Estimated by a model fitted to DFT

At the ML-estimated HSE06 level, substitutional fluorine on the oxygen site next to substitutional beryllium on the hafnium site in ferroelectric orthorhombic HfO₂ shows a pairing energy (Be_Hf′′ + F_O• ⇌ (Be_Hf–F_O)′, positive if bound) of 1.09 eV.
At the ML-predicted HSE06 level, substitutional nitrogen on the silicon site next to substitutional magnesium on the silicon site in 4H-SiC in P6₃mc, hexagonal shows a pairing energy (E_F at the VBM, positive if bound) of 0.69 eV.
According to estimated HSE06, interstitial vanadium next to substitutional aluminum on the zirconium site in baddeleyite (ZrO₂) has a pairing energy (Al_Zr′ + vanadiumᵢ••• ⇌ (Al_Zr–vanadiumᵢ)••, positive if bound) of 1.78 eV.
According to ML-predicted HSE06, interstitial oxygen next to substitutional chlorine in Ge has a pairing energy (Cl_Ge× + Oᵢ× ⇌ (Cl_Ge–Oᵢ)×, positive if bound) of 0.78 eV.
At the ML-estimated HSE06 level, substitutional oxygen on the nitrogen site next to substitutional iodine on the nitrogen site in AlN (remark: shallow levels aren't counted) shows an ε(+3/+1) − E_v of 3.64 eV.
At the ML-predicted HSE06 level, substitutional niobium on the yttrium site next to substitutional carbon on the yttrium site in cubic Y₂O₃ shows a pairing energy (C_Y•• + Nb_Y•• ⇌ (C_Y–Nb_Y)••••, positive if bound) of 0 eV.
At the ML-HSE06 level, substitutional tungsten on the hafnium site next to substitutional germanium on the hafnium site in ZrHfO₄ in Pc, monoclinic (modeled as an ordered alloy) (remark: shallow levels aren't counted) shows an ε(+3/+2) − E_v of 0.32 eV.
At the ML-HSE06 level, a vacancy on the nitrogen sublattice next to substitutional rhenium on the boron site in cubic BN shows a pairing energy (Re_B′ + V_N′ ⇌ (Re_B–V_N)′′, positive if bound) of 5.27 eV.
According to estimated r2SCAN, vacancy-mediated arsenic diffusion on the silicon sublattice in Si (+2 charge state) has a migration barrier of 1.6 eV.
At the ML-predicted HSE06 level, substitutional tin on the silicon site next to substitutional gallium on the silicon site in alpha-quartz SiO₂ in P3₂21, trigonal shows a pairing energy (Ga_Si× + Sn_Si× ⇌ (Ga_Si–Sn_Si)×, positive if bound) of 0.15 eV.
At the ML-HSE06 level, a native oxygen interstitial next to substitutional iron on the aluminum site in sapphire (Al₂O₃) (remark: shallow levels aren't counted) shows an ε(+1/0) − E_v of 1.38 eV.
According to estimated HSE06, interstitial hydrogen next to substitutional yttrium on the gallium site in GaN has a pairing energy (neutral defects, positive if bound) of 0.54 eV.